Machine-learning estimates, not calculations

[ML-estimated r²SCAN+rVV10] Yb(111) [Fm-3m]/ScRh3(111) [Pm-3m] interface: W_sep = 3.02 J/m²
[ML-estimated r²SCAN+rVV10] Ga2O3(100) [C2/m]/SiSe2(110) [Ibam] interface: W_sep = 0.25 J/m²
[ML-estimated r²SCAN+rVV10] In(110) [I4/mmm]/Y2Ge2O7(001) [P43212] interface (remark: this method failed a lab check: work of separation): W_sep = 0.73 J/m²
[ML-estimated r²SCAN+rVV10] Sr(001) on a rock salt-structured NaF(110) substrate (remark: this method failed a lab check: a work of adhesion's change between two substrates): W_sep = 0.81 J/m²